Learned estimates of DFT results (not simulated directly)

Q: What does ML-r2SCAN+U and HSE06 give for CaF6FeSn (P4_2nm, tetragonal)?
A: The static dielectric constant is 13.4.

Task: estimate the ML-r2SCAN and r2SCAN+rVV10 result for C14H10O6Np (C2/m).
Answer: static dielectric constant 4.59

Task: estimate the ML-r2SCAN+U and HSE06 result for Ba2FFeTe3 (P1, triclinic).
Answer: static dielectric constant 13.3

Task: estimate the ML-r2SCAN+U, with HSE06's ε∞ result for FeMgO14VW3 (P2_1, monoclinic).
Answer: static dielectric constant 14.8

Task: estimate the ML-r2SCAN+rVV10 result for HgI4Li2Zn (I-42m, tetragonal).
Answer: static dielectric constant 7.7

Task: estimate the ML-r2SCANh result for As4CsSr4Y (P2_1/m, monoclinic).
Answer: static dielectric constant 12.6

Task: estimate the ML-r²SCAN result for K2MgF4 (I4/mmm).
Answer: static dielectric constant 6.08

Task: estimate the ML-r²SCAN result for C3Hf7O19S3Sr2 (R-3, rhombohedral).
Answer: static dielectric constant 16.0